Machine-learning estimates, not calculations

When tetragonal FePt(100) deposited on cubic Li2Se(111) is calculated with ML-predicted r²SCAN+rVV10 (remark: this method failed a lab check: work of separation), the interfacial work of separation is 1.53 J/m^2.

We ran ML-predicted r²SCAN+rVV10 on cubic BaTe(100) deposited on trigonal InSiTe3(0001) and found that its interfacial work of separation is 0.37 J/m^2.

We ran ML-predicted r²SCAN+rVV10 on Amm2 BaTiO3(010) on I41/amd BaCu2O2(001) and found that its interfacial work of separation is 0.91 J/m^2.

When Im-3m V(110) on P42/mnm ZnF2(100) is calculated with ML-predicted r²SCAN+rVV10 (remark: this method failed a lab check: work of separation), the interfacial work of separation is 2.68 J/m^2.

We ran ML-predicted r²SCAN+rVV10 on tetragonal Ir3Si(101) deposited on 4H SiC(10-10) (remark: this method failed a lab check: work of separation) and found that its interfacial work of separation is 3.76 J/m^2.

We ran ML-predicted r²SCAN+rVV10 on Nb(110) on B-ended ReB2(0001) (rhenium diboride structure) (remark: this method has passed no lab check, and failed one on pairs that react) and found that its interfacial work of separation is 4.83 J/m^2.

When tetragonal NbP(101) deposited on trigonal SrMg2As2(0001) is calculated with ML-predicted r²SCAN+rVV10 (remark: this method failed a lab check: work of separation), the interfacial work of separation is 1.24 J/m^2.

We ran ML-predicted r²SCAN+rVV10 on cubic CsCl(110) deposited on cubic CdS(110) and found that its interfacial work of separation is 0.46 J/m^2.

When hexagonal MoC(10-11) deposited on hexagonal WC(10-10) is calculated with ML-predicted r²SCAN+rVV10, the interfacial work of separation is 4.96 J/m^2.

We ran ML-predicted r²SCAN+rVV10 on hexagonal Ti(0001) deposited on cubic RuSi(100) (remark: this method failed a lab check: work of separation) and found that its interfacial work of separation is 4.87 J/m^2.

When cubic ScAl3(111) deposited on hexagonal Pt2B(10-10) is calculated with ML-predicted r²SCAN+rVV10, the interfacial work of separation is 3.6 J/m^2.

When Co(0001) deposited on MoO2(100) (tugarinovite structure) is calculated with ML-predicted r²SCAN+rVV10 (remark: this method has passed no lab check, and failed one on pairs that react), the interfacial work of separation is 2.09 J/m^2.

We ran ML-predicted r²SCAN+rVV10 on R-3c Ga2O3(01-12) on Fm-3m ZrO2(110) and found that its interfacial work of separation is 1.99 J/m^2.

We ran ML-predicted r²SCAN+rVV10 on In(101) deposited on BaSO4(100) (baryte structure) (remark: this method failed a lab check: a work of adhesion's change between two substrates) and found that its interfacial work of separation is 0.4 J/m^2.

We ran ML-predicted r²SCAN+rVV10 on bcc Ta(100) deposited on trigonal Sc2C(0001) and found that its interfacial work of separation is 2.56 J/m^2.

We ran ML-predicted r²SCAN+rVV10 on P-6m2 MoP(10-11) on Pm-3m CsAu(110) (remark: this method failed a lab check: work of separation) and found that its interfacial work of separation is 1.22 J/m^2.